Machine-learning estimates, not calculations

- P-3m1 TiTe2(0001) on P63/mmc Co(0001): ML-estimated r2SCAN+rVV10 interface separation energy 1.24 J/m²
- Pm-3m RuAl(110) on P6/mmm MgB2(10-11): ML-estimated r2SCAN+rVV10 interface separation energy 3.74 J/m²
- monoclinic Hf2Te(001) on top of cubic BaF2(111): ML-estimated r2SCAN+rVV10 (remark: this method failed a lab check: work of separation) interface separation energy 0.64 J/m²
- P42/mnm MoO2(101) on I-42d CuInTe2(110): ML-estimated r2SCAN+rVV10 (remark: this method failed a lab check: work of separation) interface separation energy 0.88 J/m²
- trigonal Sm2O2S(01-11) on top of trigonal SrMg2As2(0001): ML-estimated r2SCAN+rVV10 interface separation energy 0.82 J/m²
- monoclinic Cu6Sn5(001) on top of tetragonal CaHCl(001): ML-estimated r2SCAN+rVV10 (remark: this method failed a lab check: work of separation) interface separation energy 0.27 J/m²
- cubic Cu3NbSe4(100) on top of tetragonal CaGeN2(001): ML-estimated r2SCAN+rVV10 interface separation energy 1.08 J/m²
- cubic PrPt2(100) on top of rhombohedral NaN3(01-12): ML-estimated r2SCAN+rVV10 (remark: this method failed a lab check: work of separation) interface separation energy 0.96 J/m²